KH in Pmma; ML-r²SCAN+rVV10; m_e* 0.6 m0
Zr6Ta2Cr8Ru in R-3m, rhombohedral; ML-r2SCAN meta-GGA; plasma frequency 2.4 eV
Ba2LaSbO6 in Pn-3, cubic, calculated at 300 K; ML-r2SCAN meta-GGA; lattice thermal conductivity κ_pure of isotopically pure material 1.3 W/m-K
CuZn(110)–CaTiO3(100) interface; ML-r²SCAN+rVV10 with HSE06 band edges; φ_Bn 0.2 eV
BaBiSe3 in P21/c, monoclinic, O incorporated on the Se sublattice; ML-r²SCAN+rVV10 with HSE06 band edges (remark: further charges may be stable); ε(0/+) − E_v 0.1 eV
BaSrYTaO6 in P21, monoclinic, interstitial Ba diffusion, ion charge: 2, path: the easiest; ML-r²SCAN on a learned potential's paths; migration energy ΔE_m 0.5 eV
monolayer ZrNCl on Ti2CCl2; ML-r²SCAN+rVV10 with HSE06 band edges (remark: this method failed a lab check); φ_Bn 0.3 eV
LaGaNiBi2S7 in P-1, triclinic; ML-r2SCAN meta-GGA (remark: without LO-TO splitting); top zone-centre optical mode 358 cm^-1
Y2HfS5 in Cmcm, orthorhombic; ML-r²SCAN+rVV10; m_e* 0.9 m0
Sr2MgAsP in Cmc21, orthorhombic, (100) face, from the bulk band edges; ML-r²SCAN+rVV10; ionization potential 3.9 eV
stack of two PbBr2 monolayers; ML-r²SCAN+rVV10 (remark: this method failed a lab check); separation energy per unit area 0.20 J/m²
Ce2Al3Os in P63/mmc, (10-10) surface; ML-r2SCAN meta-GGA; r²SCAN adsorption energy of N -2.1 eV
CaRuGe in Cmcm, orthorhombic; ML-r2SCAN meta-GGA; heat of formation -0.5 eV atom⁻¹
Zr10Ti5C12N3 in C2/m, monoclinic, (001) face; ML-r2SCAN meta-GGA; work function 3.6 eV
MoRe3 in P42/mmc, tetragonal; ML-r2SCAN meta-GGA; estimated bandgap 0.0 eV
IrAl in Pm-3m, (110) surface; ML-RPBE; E_ads(H) from RPBE -0.5 eV
β-Al0.75In0.5Ga0.75O3/β-(AlxGa1−x)2O3 (x = 0.625) interface, strained to β-AlIn0.5Ga0.5O3 (010); an ML model of a dielectric-dependent hybrid + SOC (remark: this method failed a lab check); VBM of β-Al0.75In0.5Ga0.75O3 relative to β-Al1.25Ga0.75O3 0.1 eV
Ga solute in Al at 550 K; ML-r2SCAN meta-GGA; grain-boundary segregation free energy ΔG_seg -0.2 eV
crystalline Mo3Ni in contact with amorphous ZrO2, with 2 interfacial O atoms per nm²; ML-r2SCAN meta-GGA (remark: a learned potential made the glass); unrelaxed work of separation 2.9 J/m²
GaAs1−xPx (x = 0.0625)/GaP1−xSbx (x = 0.375) interface, strained to Ge (110); ML-HSE06 + SOC (remark: this method failed a lab check); VBM of GaAs0.9375P0.0625 relative to GaP0.625Sb0.375 -0.3 eV
amorphous Ta56Ti37Sr7 oxide; ML-r²SCAN with HSE06's shift (remark: a learned potential made the glass; this method failed a lab check); estimated E_Tauc 4.3 eV
TiN on AlAs(001); ML-r2SCAN meta-GGA; areal energy density of the interface 1.7 J/m²
Ta2C on AlN(000-1); ML-r²SCAN with HSE06 band edges (remark: this method failed a lab check); φ_Bn 2.6 eV
VPt in Cmmm, orthorhombic, (021) face; ML-r2SCAN meta-GGA; work function 4.5 eV
In2TiSe5 in C2/m; ML-HSE06 hybrid DFT; estimated bandgap 0.9 eV
Be7Cu2Si8Ni42Pd6 in P4/mmm, tetragonal; ML-r2SCAN meta-GGA; plasma frequency 2.9 eV
CdGaPSe in R3m, rhombohedral; ML-r2SCAN meta-GGA; average lattice thermal conductivity κ_L at 300 K without isotope scattering (Boltzmann transport equation, r2SCAN) 11 W/m-K
NiHfO3 in R3c, rhombohedral, interstitial Ni diffusion, ion charge: 2, path: the easiest; ML-r²SCAN on a learned potential's paths; migration energy ΔE_m 1.9 eV
In6(BO3)5F3 in P63/m, hexagonal, (0001) face, from the bulk band edges; ML-HSE06 hybrid DFT; ionization potential 8.7 eV
WNiB in Pnma, orthorhombic; ML-r2SCAN meta-GGA; heat of formation -0.3 eV atom⁻¹
Sc2NiP in P21/m; ML-r2SCAN meta-GGA; plasma frequency 2.9 eV
C7H4N2Te2F2 in P-1, triclinic; ML-r²SCAN+rVV10; estimated bandgap 1.2 eV